cubic ZnS(100) on a cubic CdS(110) substrate / ML-r2SCAN+rVV10 (remark: this method failed a lab check) / work of separation: 0.82 J/m²
ZnSc2O4 (Fd-3m), Mn on Zn's site / ML-DD-RSH-CAM (remark: further charges may be stable) / transition level above valence band (+1/0): 2.15 eV
Gd3Al5O12 (gadolinium aluminum garnet) (P-3m1) / ML-hybrid DFT (HSE06) (remark: without LO-TO splitting) / highest zone-center phonon: 870 cm⁻¹
Hf3Ba in contact with amorphous ZrO2 / ML-DFT (r2SCAN) (remark: a learned potential made the glass; this method failed a lab check) / effective work function: 3.55 eV
Bi5Al5Mg10Te6Se4 (01-12) (P3m1) / ML-r2SCAN+rVV10 / ionization energy: 4.85 eV
monolayer MoSi2N4 on a TiSe2 electrode / ML-r2SCAN+rVV10 / unrelaxed work of separation: 0.29 J/m²
Ga2MgSiP4 (I-42m) / ML-r2SCAN+rVV10 / predicted band gap: 1.75 eV
Cu3P11 (010) (Cm), from the bulk band edges / ML-hybrid DFT (HSE06) / ionization energy: 5.33 eV
cobalt-copper-silicon glass (64 at.% Co, 10 at.% Cu and 26 at.% Si) / ML-DFT (r2SCAN) (remark: a learned potential made the glass; the modulus is about 15% above a fully relaxed glass's) / Young's modulus: 168 GPa
Pd4Ti2ZrP4 (Pm) / ML-DFT (r2SCAN) / plasma frequency: 0.99 eV
AuPdSn2 (R3m) / ML-DFT (r2SCAN) / plasma frequency: 6.90 eV
amorphous Ge29La26B25Hf20 oxide / ML-r2SCAN+rVV10 (remark: a learned potential made the glass) / formation energy: -2.90 eV/atom